A fitted model's guesses for possibly hypothetical materials

| crystal | space group | case | method | remark | result |
|---|---|---|---|---|---|
| InAl4As5 | Imm2 | As on In's site, in the growth that favours it most | ML-r²SCAN+rVV10 with HSE06 band edges | further charges may be stable | defect formation enthalpy with the Fermi energy at midgap 1.42 eV |
| C₂₈H₂₈Cl₂Cd₂N₄O₁₀ | P1̄, no. 2 | - | ML-r²SCAN+rVV10 | - | shear modulus 6.9 GPa |
| Ag₃V₄S₈(313̄) surface | Cm, no. 8 | - | ML-r²SCAN | - | valence band maximum below the vacuum level 5.40 eV |
| glassy Si₀.₃₇La₀.₃₂Zr₀.₁₆Nb₀.₁₅O₁.₉₂ | - | - | ML-r²SCAN+rVV10 | a learned potential made the glass | energy of formation from the elements -3.34 eV/atom |
| Sr₂GeTe₄ | Pnma, no. 62 | missing tellurium atom | ML-r²SCAN with HSE06 band edges | further charges may be stable | (0/+1) donor level above the valence band 0.41 eV |
| AcZr7TaN10 | Pmm2 | neutral N vacancy, N-rich | ML-r²SCAN | - | formation enthalpy 2.85 eV |
| amorphous Al62Si23Ta15 oxide | - | - | ML-r²SCAN+rVV10 | a learned potential made the glass | elastic modulus (E) 115 GPa |
| glassy aluminum silicon oxynitride (Si/(Al+Si) = 0.47, N/(N+O) = 0.7) | - | - | ML-r²SCAN+rVV10 | a learned potential made the glass | mass density 3.05 g cm⁻³ |